Estimates, from a fitted model

# ML-estimated energy gap [eV]; ML-estimated ΔH_f [eV per atom]; ML-estimated hardness [GPa]; ML-estimated heat conductivity [W/(m K)]
KAg2P: 1.36, -0.21, 1.67, 1.0
Eu2S3: 1.69, -2.18, 2.93, 1.9
CaNb2As2O11: 3.38, -2.38, 6.3, 2.3
Na5Re0.95Cl0.05O6: 2.79, -1.88, 3.09, 2.6
Ir1.2Ta0.8N3.03Se0.12: 1.03, -0.24, 15.8, 15
SMo2Se3: 1.65, -0.83, 3.97, 25
TbNbO3: 1.25, -3.30, 11.5, 4.0
RhF2Se6: 1.55, -0.62, 1.99, 1.9
CsTa2.95Ba0.05W2S12: 0.73, -1.01, 3.27, 2.2
Tb2Ti3CdO10: 3.20, -3.28, 9.9, 1.4
Lu3RbIn9GaS20: 2.10, -1.14, 3.00, 1.2
K0.62Cs1.38Sn2Br3F3: 3.24, -2.01, 0.91, 0.47
K3Dy3P5Ga: 1.37, -1.09, 3.77, 1.6
K3As0.93Sb0.07S4: 2.96, -1.04, 0.90, 1.1
Na3V2AsSe11: 1.30, -0.64, 1.13, 0.8
Si0.94Ge0.06O2: 8.08, -3.07, 11.0, 4.6